Learned estimates of DFT results for possibly hypothetical materials (not first-principles results).

We ran ML-r2SCAN with HSE06 band edges on the NbRh/InAlAs2(001) interface (remark: this method failed a lab check) and found that its electron injection barrier is 0.56 eV.
We ran ML-r²SCAN on amorphous tantalum-nickel-tungsten-boron (45 at.% Ta, 19 at.% Ni, 13 at.% W and 23 at.% B) (remark: a learned potential made the glass; the modulus is about 15% above a fully relaxed glass's) and found that its E-modulus is 210 GPa.
We ran ML-r2SCAN+rVV10 on melt-quenched amorphous Ta16.7Y15.5Mg6.1B2.4O27.8N31.4 (remark: a learned potential made the glass) and found that its E-modulus is 121 GPa.
We ran ML-r²SCAN on Hf5Ga3 on Si(001), with segregated Sc and found that its interfacial energy σ is 0.10 J m⁻².
We ran ML-r2SCAN+rVV10 on BiAgP2S6 (space group P-1, #2) (remark: without LO-TO splitting) and found that its highest-frequency Γ mode without LO–TO splitting is 594 1/cm.
When Tl2H2SO5 (space group P2, #3) is calculated with ML-r2SCAN and r2SCAN+rVV10, the high-frequency dielectric constant is 3.39.
When NiBaClF3 (space group C222_1, #20) is calculated with ML-r²SCAN, the predicted E_g is 2.88 eV.
When the interface between amorphous Nb0.7La0.3O2.2 and single-layer WS2 is calculated with ML-r2SCAN with hybrid band edges (remark: a learned potential made the glass; this method failed a lab check), the conduction-band offset ΔE_c (Nb0.7La0.3O2.2 minus WS2) is 0.83 eV.
We ran an ML model of a dielectric-dependent hybrid + spin-orbit coupling on the β-Al1.5In0.25Ga0.25O3/β-Al1.25In0.5Ga0.25O3 heterojunction, coherently strained to (−201)-oriented β-In0.25Ga1.75O3 (remark: this method failed a lab check) and found that its valence band offset ΔE_v (positive if lower in β-Al1.25In0.5Ga0.25O3) is -0.23 eV.
When BaAs (space group P-62m, #189) is calculated with ML-HSE06, the high-frequency dielectric constant is 7.05.
We ran ML-r²SCAN on Sc3Pd5Sr (space group Cmcm, #63) and found that its modulus of rigidity is 27.3 GPa.
When GdScWO6 (space group P321) is calculated with ML-r²SCAN, the effective mass (holes) is 5.7 m_e.
When amorphous Ge39Sb8Se48Te5 is calculated with ML-r²SCAN (remark: a learned potential made the glass), the static k value is 20.6.
When the V3Rh/ZnSe(110) interface is calculated with ML-r²SCAN, the interfacial energy σ is 1.25 J m⁻².
When PtFe3Bi3BaO12 (space group R3, #146) is calculated with ML-r2SCAN+U (remark: without LO-TO splitting), the highest-frequency Γ mode without LO–TO splitting is 687 1/cm.
We ran ML-r2SCAN+rVV10 on C16H16N4O3 (space group P-1, #2) and found that its modulus of rigidity is 5.8 GPa.
When AlMgLa4 (space group C2/m, #12) is calculated with ML-r²SCAN, the plasma frequency is 2.82 eV.
When Hg2Cu2GeTe5 (space group Cc, #9) is calculated with ML-r2SCAN+rVV10, the formation enthalpy is -0.10 eV atom⁻¹.
We ran ML-r2SCAN+rVV10 on a film of Au(001) on Ti-terminated Ti2SC(0001) (211 MAX structure) (remark: this method failed a lab check) and found that its interfacial cleavage energy is 4.32 J m⁻².
We ran ML-r2SCAN+rVV10 on the (10-14) surface of Al2Ge3Se2 (space group R-3m) and found that its valence band maximum below the vacuum level is 4.85 eV.
When a solid solution of yttrium in platinum at a temperature of 850 K is calculated with ML-r²SCAN, the grain boundary segregation free energy is -0.67 eV.
We ran ML-r2SCAN+rVV10 on orthorhombic LaRh(010) on tetragonal MgF2(100) (remark: this method failed a lab check) and found that its work of separation (WoS) is 0.54 J m⁻².
When the BeCu/Ge(110) interface is calculated with ML-r2SCAN with HSE06 band edges (remark: this method failed a lab check), the electron injection barrier is 0.51 eV.
When an orthorhombic Ba3P4(110)/cubic Na2Se(111) heterostructure is calculated with ML-r2SCAN+rVV10 with HSE06 band edges, the valence band offset ΔE_v (positive if lower in Na2Se) is 1.49 eV.
We ran ML-BEEF-vdW, on RPBE's structures on PdTa(001) surface (space group P4/nmm, #129) and found that its BEEF-vdW-computed energy of adsorption for OH is -0.39 eV.
We ran ML-r²SCAN on Ru9Ni2Fe9Mg2Er2(100) surface (space group C2/m, #12) and found that its γ_surf is 2.05 J m⁻².
When melt-quenched amorphous germanium-silicon-tellurium-selenium (11 at.% Ge, 25 at.% Si, 21 at.% Te and 43 at.% Se) is calculated with ML-r2SCAN+rVV10 (remark: a learned potential made the glass), the E-modulus is 15.7 GPa.
We ran ML-r²SCAN on KLiMgO2 (space group C2/m) and found that its modulus of rigidity is 33.2 GPa.
We ran ML-r²SCAN on MoNbTi2 (space group Immm, #71) and found that its formation enthalpy is -0.04 eV atom⁻¹.
We ran ML-DD-RSH-CAM on a sulfur vacancy in MgAg2P2S6 (space group C2/c, #15) (remark: further charges may be stable) and found that its transition level ε(0/−1) measured from the VBM is 2.91 eV.
We ran ML-HSE06 on the (001) surface of AgZn2InSe4 (space group Cm) (from the bulk band edges) and found that its valence band maximum below the vacuum level is 5.30 eV.
When Y6Tl3Te5Ir2Au6 (space group P2_1/c, #14) is calculated with ML-r2SCAN+rVV10, the bulk elastic modulus is 71 GPa.